A fitted model's guesses.

[ML-r2SCAN+rVV10] Ga(010) in contact with CaF2(111) (remark: this method failed a lab check): work of separation = 0.3 J/m²
[ML-r2SCAN+rVV10] CuPd(110) in contact with VSi-terminated V3Si(001) (remark: this method failed a lab check): work of separation = 4.1 J/m²
[ML-r2SCAN+rVV10] Cu3Au(111) in contact with ZnTiO3(10−14) (remark: this method failed a lab check): work of separation = 1.0 J/m²
[ML-r2SCAN+rVV10] K(110) in contact with YF3(001) (remark: this method failed a lab check): work of separation = 0.5 J/m²
[ML-r2SCAN+rVV10] Bi(0001) in contact with RhSi(001) (remark: this method failed a lab check): work of separation = 0.9 J/m²
[ML-r2SCAN+rVV10] RuAl(110) in contact with Ta2O5(100) (remark: this method failed a lab check): work of separation = 1.3 J/m²
[ML-r2SCAN+rVV10] CoAl(110) in contact with PtCoO2(11−20) (remark: this method failed a lab check): work of separation = 3.0 J/m²
[ML-r2SCAN+rVV10] Ga(010) in contact with Li2O(111) (remark: this method failed a lab check): work of separation = 0.4 J/m²
[ML-r2SCAN+rVV10] CuAu(101) in contact with Cu2O(111) (remark: this method failed a lab check): work of separation = 1.8 J/m²
[ML-r2SCAN+rVV10] Pt(111) in contact with Al-terminated Ti2AlC(0001) (remark: this method failed a lab check): work of separation = 4.9 J/m²
[ML-r2SCAN+rVV10] Au(001) on Si-ended La2SiO5(010) (X1 oxyorthosilicate structure) (remark: this method failed a lab check): work of separation = 0.7 J/m²
[ML-r2SCAN+rVV10] Ag(111) in contact with Na2O(110) (remark: this method failed a lab check): work of separation = 0.9 J/m²
[ML-r2SCAN+rVV10] Zn(0001) in contact with O-terminated PtCoO2(0001) (remark: this method failed a lab check): work of separation = 2.4 J/m²
[ML-r2SCAN+rVV10] In(101) in contact with Sc2Si2O7(110) (remark: this method failed a lab check): work of separation = 0.4 J/m²
[ML-r2SCAN+rVV10] Cu(001) in contact with VB(101) (remark: this method failed a lab check): work of separation = 3.7 J/m²
[ML-r2SCAN+rVV10] Al3Sc(111) in contact with PtCoO2(01−12) (remark: this method failed a lab check): work of separation = 3.1 J/m²